Note: every value here is a machine-learned estimate of the named method's result; none was calculated or measured. Some random noise has been added.

This section concerns a film of Au(001) on FeB-type TiSi(110) with O at 5.4 atoms per nm² at the interface (remark: this method has passed no lab check, and failed one on pairs that react), whose interfacial work of separation (both surfaces relaxed, impurity retained by the one that binds it more strongly) in ML-estimated r2SCAN+rVV10 is about 1.7 J/m2.
The predicted work of separation after relaxation for SiO2(111) (α-cristobalite structure) covered first with 1.1e15 atoms/cm² of Ti and then with CuPd(110) (remark: this method failed a lab check: a work of adhesion's change between two substrates), using ML-estimated r2SCAN+rVV10, is 2.3 J/m2.
The ML-estimated r2SCAN+rVV10 relaxed work of separation for Rh(111) in contact with monoclinic tungsten trioxide-type WO3(010) across an interface containing O at an areal density of 8.1 nm^-2 (remark: this method failed a lab check: a work of adhesion's change between two substrates) is 0.40 J/m².
Note on the Mo(110)/C-ended ζ-Fe2N-type W2C(110) interface after the addition of H at 3.8 atoms per nm² (remark: not checked against measurements): interfacial work of separation (both surfaces relaxed, impurity retained by the one that binds it more strongly) with ML-estimated r2SCAN is 3.4 J/m².
The ML-estimated r2SCAN value of the work of separation (relaxed separated slabs minus the joined interface, per unit area, with the impurity on its preferred side) for TiSi-ended Ti5Si3(10-11) (Mn5Si3 structure) coated with In(101), with 1.4e15 atoms/cm² of N at the boundary (remark: not checked against measurements) is 0.73 J/m².
The work of separation obtained with ML-estimated r2SCAN for Cu(001) on CoSi(110) (FeSi structure) with Si impurities at 5.5e14 cm⁻² where the two meet (remark: not checked against measurements) is 2.7 J/m2.
For the relaxed work of separation (impurity left on the energetically preferred surface) of WB(112) (α-MoB structure) coated with Au(001), with an amount of C equivalent to 1.11 ML at the boundary (remark: this method has passed no lab check, and failed one on pairs that react), ML-estimated r2SCAN+rVV10 yields 1.37 J/m2.
Here the interfacial work of separation for a layer of Ga(010) on a substrate of SiC(11-20) (4H structure) with 5.6 N atoms per square nanometre sandwiched between them (remark: not checked against measurements) is given by ML-estimated r2SCAN as 2.56 J/m².
The film-substrate work of separation (including relaxation, with the impurity remaining on the surface where it is more stable) that ML-estimated r2SCAN+rVV10 assigns to the Rh(001)/LaScO3(100) (orthorhombic perovskite structure) interface with H at a dose of 6.6e14 cm^-2 (remark: this method failed a lab check: a work of adhesion's change between two substrates) is 1.6 J/m2.
Density functional theory with ML-estimated r2SCAN puts the interfacial work of separation for a film of Au(111) on RuO2(101) (rutile structure) with 1/3 ML of Cl at the interface (remark: not checked against measurements) at about 0.2 J/m2.
Within ML-estimated r2SCAN, the interfacial work of separation (both surfaces relaxed, impurity retained by the one that binds it more strongly) for Pd(111) in contact with IrO2(110) (rutile structure) across an interface containing an amount of Cl equivalent to 1/2 ML (remark: not checked against measurements) comes to 0.68 J/m2.
